Estimates for ideal, clean interfaces

P6_3/mmc Ru (0001)/Pm-3m NbIr3 (111) stack by ML-predicted r2SCAN+rVV10 => work of separation 6.2 J/m²
Fm-3m ThN (100)/Fm-3m Li2Te (110) stack by ML-predicted r2SCAN+rVV10 (remark: this method failed a lab check: work of separation) => work of separation 0.7 J/m²
R-3m AgScO2 (0001)/I-4 Cu2ZnSnS4 (100) stack by ML-predicted r2SCAN+rVV10 => work of separation 1.1 J/m²
I4/mmm TaNi2 (001)/Fm-3m Cu (100) stack by ML-predicted r2SCAN+rVV10 => work of separation 3.8 J/m²
Fd-3m ZrW2 (111)/Fm-3m NaI (100) stack by ML-predicted r2SCAN+rVV10 (remark: this method failed a lab check: work of separation) => work of separation 0.8 J/m²
Fm-3m La (110)/Fm-3m Au (111) stack by ML-predicted r2SCAN+rVV10 => work of separation 3.4 J/m²
Pmn2_1 Cu2MgSiSe4 (010)/Fm-3m CaF2 (111) stack by ML-predicted r2SCAN+rVV10 => work of separation 0.3 J/m²
P-6m2 WC (10-11)/Cmc2_1 BaZnF4 (110) stack by ML-predicted r2SCAN+rVV10 (remark: this method failed a lab check: work of separation) => work of separation 1.8 J/m²
Pnma Nb2C(201) on Cmcm LaRh(001) by ML-predicted r2SCAN+rVV10 => work of separation 3.2 J/m²
R-3m RbHoSe2 (10-14)/P6_3mc BeO (10-10) stack by ML-predicted r2SCAN+rVV10 => work of separation 0.7 J/m²
P6/mmm ZrB2 (10-11)/Fd-3m YRh2 (111) stack by ML-predicted r2SCAN+rVV10 => work of separation 3.6 J/m²
Fd-3m MgCu2(111) on R-3c Fe2O3(0001) by ML-predicted r2SCAN+rVV10 (remark: this method failed a lab check: work of separation) => work of separation 3.5 J/m²
P4/mmm FePt (101)/P-31m Ta2N (11-2-1) stack by ML-predicted r2SCAN+rVV10 => work of separation 4.1 J/m²
Fm-3m Li2Se (110)/P4/nmm LaOCl (001) stack by ML-predicted r2SCAN+rVV10 => work of separation 0.5 J/m²
Im-3m W(100) on R-3m NaYS2(10-11) by ML-predicted r2SCAN+rVV10 (remark: this method failed a lab check: work of separation) => work of separation 1.5 J/m²
R-3c Ti2O3 (11-20)/P-3m1 SnSe2 (0001) stack by ML-predicted r2SCAN+rVV10 (remark: this method failed a lab check: work of separation) => work of separation 1 J/m²